# Estimates from a network trained on simulations for possibly hypothetical materials (not calculations)

ML-r²SCAN+rVV10 gives non-crystalline B13Si87 (2.137 g/cc) (remark: a learned potential made the glass) a Young's modulus of 110 GPa.